Approximate values from a learned model for known or invented materials

With ML-DFT (PBEsol), we obtain for Mg2Sb2O7 [Fd-3m] an estimated band-gap energy of 1.38 eV.